Crystal & Space group & Case & Theory & Result \\
\hline
monoclinic C1 Mo1 V1 & P21/c, #14 & (010) surface plane & ML-RPBE & ΔE_CO* (RPBE) -2.12 eV \\
MnCuAl2 & I4/mmm & (112) surface & an ML model of the study of adsorption in HSE06+D4 (starting from r2SCAN's structures) & E_ads of CO (HSE06+D4) -1.25 eV \\
orthorhombic As1 Hf1 Mo1 & Pnma, #62 & (210) surface plane & ML-RPBE & RPBE-calculated carbon adsorption energy ΔE_C* 1.60 eV \\
Ag4Pd5 & C2/m & (11-3) surface & ML-r2SCAN & H adsorption energy (r2SCAN) -0.57 eV \\